Machine-learning estimates, not calculations

Q: What does estimated r²SCAN+rVV10 give for La(111) on MgB₂(10−11) (remark: this method has passed no lab check, and failed one on pairs that react)?
A: The work of separation is 2.39 J m⁻².

Q: What does estimated r²SCAN+rVV10 give for Fm-3m Cu(100) on Fm-3m HfN(100)?
A: The work of separation is 2.45 J m⁻².

Q: What does estimated r²SCAN+rVV10 give for a film of Fe₃Si(111) (Fm-3m) on InP(111)B (F-43m) (remark: this method failed a lab check: work of separation)?
A: The work of separation is 3.14 J m⁻².

Task: estimate the estimated r²SCAN+rVV10 result for Fd-3m TiW(100) [bcc (100)] on Fm-3m Co2MnAl(100).
Answer: work of separation 4.57 J m⁻²

Q: What does estimated r²SCAN+rVV10 give for I4/m Ti4O5(001) on Pm-3m BaZrO3(100) (remark: this method failed a lab check: work of separation)?
A: The work of separation is 2.63 J m⁻².

Q: What does estimated r²SCAN+rVV10 give for a film of Ti₃InN(110) (Pm-3m) on CoCr₂O₄(110) (Fd-3m) (remark: this method failed a lab check: work of separation)?
A: The work of separation is 4.03 J m⁻².

Q: What does estimated r²SCAN+rVV10 give for Ir(001) on K-terminated KMgF₃(001) (remark: this method failed a lab check: a work of adhesion's change between two substrates)?
A: The work of separation is 0.42 J m⁻².

Task: estimate the estimated r²SCAN+rVV10 result for P63/mmc Ti3Al(0001) on P-6m2 ZrTe(10-11).
Answer: work of separation 3.03 J m⁻²

Task: estimate the estimated r²SCAN+rVV10 result for P63/mmc Co(10-10) on F-43m ScNiSb(100) (remark: this method failed a lab check: work of separation).
Answer: work of separation 2.54 J m⁻²

Q: What does estimated r²SCAN+rVV10 give for F-43m ZnSe(110) on I-42m Cu2CdGeSe4(103)?
A: The work of separation is 0.42 J m⁻².

Task: estimate the estimated r²SCAN+rVV10 result for P4/mmm TiAlN2(001) [rock salt (100)] on Pnma Ba3GeO(010) (remark: this method failed a lab check: work of separation).
Answer: work of separation 0.82 J m⁻²

Task: estimate the estimated r²SCAN+rVV10 result for Re(0001) on Ni2Si(100) (Co2Si structure) (remark: this method has passed no lab check, and failed one on pairs that react).
Answer: work of separation 4.44 J m⁻²

Q: What does estimated r²SCAN+rVV10 give for a film of Ti₂AlC(0001) (P6₃/mmc) on Xe(100) (Fm-3m) (remark: this method failed a lab check: work of separation)?
A: The work of separation is 0.18 J m⁻².

Q: What does estimated r²SCAN+rVV10 give for a film of HfZrO₄(001) (P-1) [baddeleyite (001)] on ScN(100) (Fm-3m)?
A: The work of separation is 1.7 J m⁻².

Task: estimate the estimated r²SCAN+rVV10 result for a film of Zr₃Te(110) (I-4) on SrZrO₃(110) (Pm-3m) (remark: this method failed a lab check: work of separation).
Answer: work of separation 2.15 J m⁻²

Q: What does estimated r²SCAN+rVV10 give for Fm-3m YP(100) on P-3m1 La2O3(0001) (remark: this method failed a lab check: work of separation)?
A: The work of separation is 0.98 J m⁻².

Task: estimate the estimated r²SCAN+rVV10 result for I4/mmm TaNi2(001) on Pnma NiSi(111).
Answer: work of separation 4.15 J m⁻²

Q: What does estimated r²SCAN+rVV10 give for a film of LaRu₂(100) (Fd-3m) on Ge(110) (Fd-3m) (remark: this method failed a lab check: work of separation)?
A: The work of separation is 2.79 J m⁻².

Task: estimate the estimated r²SCAN+rVV10 result for a film of BaPd(111) (Cmcm) on TbMg(100) (Pm-3m).
Answer: work of separation 1.69 J m⁻²

Q: What does estimated r²SCAN+rVV10 give for Pm-3m NdCd(110) on R-3m B13C2(01-15)?
A: The work of separation is 3.11 J m⁻².

Task: estimate the estimated r²SCAN+rVV10 result for a film of V₂GaC(0001) (P6₃/mmc) on Ca₂V₂O₇(001) (P-1) (remark: this method failed a lab check: work of separation).
Answer: work of separation 2.55 J m⁻²

Task: estimate the estimated r²SCAN+rVV10 result for I4/mcm Ta2Si(101) on Cc Cu2SiS3(010) (remark: this method failed a lab check: work of separation).
Answer: work of separation 2.24 J m⁻²

Q: What does estimated r²SCAN+rVV10 give for a film of Co(110) (Fm-3m) on Ag(111) (Fm-3m)?
A: The work of separation is 2.71 J m⁻².

Q: What does estimated r²SCAN+rVV10 give for a film of LuS(100) (Fm-3m) on YRh₂(100) (Fd-3m)?
A: The work of separation is 2.55 J m⁻².